Machine-learning estimates, not calculations

Task: estimate the ML-r²SCAN+rVV10 result for P-31m CaSb2O6(10-12) on I-42d CaGeN2(001).
Answer: work of separation 2.5 J/m²

Task: estimate the ML-r²SCAN+rVV10 result for cerium(001) in contact with rock salt-type tantalum nitride (001) (remark: this method has passed no lab check, and failed one on pairs that react).
Answer: work of separation 2.19 J/m²

Task: estimate the ML-r²SCAN+rVV10 result for aluminum(111) in contact with tungsten trioxide (−101) (remark: this method failed a lab check: a work of adhesion's change between two substrates).
Answer: work of separation 1.18 J/m²

Q: What does ML-r²SCAN+rVV10 give for Nb3Pt(110) (Pm-3n) covered by YRh2(110) (Fd-3m)?
A: The work of separation is 5.34 J/m².

Task: estimate the ML-r²SCAN+rVV10 result for manganese bismuth (10-10) (P63/mmc) covered by iron(II,III) oxide (110) (Fd-3m).
Answer: work of separation 1.26 J/m²

Q: What does ML-r²SCAN+rVV10 give for erbium oxyselenide (0001) (P-3m1) covered by tellurium dioxide (110) (P41212)?
A: The work of separation is 0.78 J/m².

Q: What does ML-r²SCAN+rVV10 give for P63/mmc Ti2GaN(0001) on R-3c Al2O3(0001) (remark: this method failed a lab check: work of separation)?
A: The work of separation is 1.55 J/m².

Task: estimate the ML-r²SCAN+rVV10 result for copper aluminum oxide (11-20) (R-3m) covered by AuSn4(010) (Ccce) (remark: this method failed a lab check: work of separation).
Answer: work of separation 0.68 J/m²

Task: estimate the ML-r²SCAN+rVV10 result for Amm2 BaTiO3(010) on Pnma Sb2S3(100).
Answer: work of separation 0.56 J/m²

Task: estimate the ML-r²SCAN+rVV10 result for TbMg(110) (Pm-3m) covered by tantalum nitride (10-11) (P-62m).
Answer: work of separation 2.74 J/m²

Task: estimate the ML-r²SCAN+rVV10 result for aluminum(111) in contact with Ti-terminated titanium aluminum carbide 312 (0001) (remark: this method has passed no lab check, and failed one on pairs that react).
Answer: work of separation 3.68 J/m²

Q: What does ML-r²SCAN+rVV10 give for Fm-3m Pt(100) on I4/mcm Mo2B(211)?
A: The work of separation is 5.15 J/m².

Task: estimate the ML-r²SCAN+rVV10 result for RbO(001) (Immm) covered by magnesium aluminate (110) (Fd-3m).
Answer: work of separation 0.34 J/m²

Task: estimate the ML-r²SCAN+rVV10 result for titanium(0001) in contact with osmium dioxide (101) (remark: this method has passed no lab check, and failed one on pairs that react).
Answer: work of separation 6.72 J/m²

Task: estimate the ML-r²SCAN+rVV10 result for zirconium disilicide (021) (Cmcm) covered by manganese antimonide (10-10) (P63/mmc).
Answer: work of separation 1.73 J/m²

Q: What does ML-r²SCAN+rVV10 give for cobalt(100) (Fm-3m) covered by molybdenum diphosphide (010) (Cmc21)?
A: The work of separation is 3.02 J/m².

Task: estimate the ML-r²SCAN+rVV10 result for I4/mmm NbPd3(101) on P63/mmc Tl(10-11).
Answer: work of separation 2.4 J/m²

Q: What does ML-r²SCAN+rVV10 give for RbDyO2(10-14) (R-3m) covered by iron rhodium (110) (Pm-3m) (remark: this method failed a lab check: work of separation)?
A: The work of separation is 1.3 J/m².

Task: estimate the ML-r²SCAN+rVV10 result for gallium germanium telluride (0001) (R-3m) covered by molybdenum ditelluride (001) (P21/m) (remark: this method failed a lab check: work of separation).
Answer: work of separation 0.25 J/m²

Q: What does ML-r²SCAN+rVV10 give for F-43m BN(110) on R-3c LaAlO3(01-12)?
A: The work of separation is 1.3 J/m².

Q: What does ML-r²SCAN+rVV10 give for lutetium phosphate (110) (I41/amd) covered by magnesium aluminate (111) (Fd-3m)?
A: The work of separation is 1.73 J/m².

Q: What does ML-r²SCAN+rVV10 give for niobium(110) (Im-3m) covered by yttrium dodecaboride (111) (Fm-3m)?
A: The work of separation is 6.95 J/m².

Q: What does ML-r²SCAN+rVV10 give for Fd-3m LaMg2(110) on Pm-3m RbCaF3(110) (remark: this method failed a lab check: work of separation)?
A: The work of separation is 0.97 J/m².

Task: estimate the ML-r²SCAN+rVV10 result for La4Ti3O12(0001) (R-3) covered by strontium orthovanadate (0001) (R-3m).
Answer: work of separation 1.63 J/m²